Estimates, from a fitted model

For each compound: ML-estimated bulk modulus [GPa]; ML-estimated energy of formation [eV/atom]; ML-estimated Debye temperature [kelvins]; ML-estimated highest Raman-active frequency [cm⁻¹]
ordered MgP<sub>2</sub>Si<sub>0.5</sub>Sn<sub>0.5</sub> | 71, -0.47, 384, 468
Mn<sub>0.67</sub>Mg<sub>1.33</sub>SiO<sub>4</sub> | 120, -3.01, 635, 1009
HfCaF<sub>6</sub> | 45, -4.10, 300, 629
Al<sub>2</sub>Ge<sub>0.935</sub>O<sub>4.408</sub>F<sub>1.7</sub>H<sub>0.3</sub> | 150, -3.05, 718, 1202
Al<sub>0.85</sub>Ru<sub>3.15</sub> | 260, -0.17, 421, 304
Ti<sub>0.22</sub>V<sub>0.78</sub> | 150, -0.05, 340, 284
P<sub>12</sub>Se (#166) | 22, -0.06, 293, 550
Mo<sub>3</sub>Bi | 190, 0.19, 288, 254
Cu3Pd13 | 180, -0.05, 291, 222
TiAl<sub>2.94</sub>Ge<sub>0.06</sub> | 100, -0.40, 670, 357
PbPtEr | 110, -0.92, 205, 164
GeNi<sub>2</sub>S<sub>4</sub> | 90, -0.50, 354, 404
Ru<sub>2</sub>Ga<sub>2</sub>Tb | 130, -0.53, 273, 280
Ga<sub>12</sub>Y (#225) | 68, -0.21, 275, 237
SrLiLa3Cl4O4 | 67, -3.31, 318, 553
BiPbS<sub>2</sub>Cl | 41, -0.66, 175, 305
GeWS3 | 37, -0.58, 248, 460
B<sub>0.92</sub>C<sub>0.08</sub>N<sub>0.67</sub> | 180, -1.01, 1129, 1474
Ba2CrO6W | 160, -2.78, 438, 750
potassium titanium oxide (K4TiO4) | 39, -2.33, 303, 710
KAlGe2O6 | 80, -2.41, 496, 966
Al<sub>0.15</sub>Fe<sub>0.85</sub>O<sub>2</sub>H | 140, -1.62, 594, 1877
MoF<sub>5.7</sub>H<sub>0.3</sub> | 11, -2.38, 219, 1255
SnTa<sub>2</sub>C | 200, -0.45, 297, 619
BaRb<sub>3</sub>H<sub>5</sub> (#140) | 13, -0.38, 197, 842
Li7ZnN4 (P-43n) | 73, -0.50, 689, 761
erbium trihydride | 90, -0.62, 424, 1523
Si<sub>0.96</sub>Sb<sub>0.04</sub> | 90, -0.01, 542, 524
Ca3Ti6Fe2SiSe19 | 44, -1.23, 232, 387
SiC2 (Pa-3) | 230, 0.05, 1136, 1094
Tm<sub>1.58</sub>Ca<sub>0.42</sub>O<sub>3</sub> | 140, -3.83, 406, 648
TiFe<sub>11</sub>Sr | 110, 0.00, 375, 347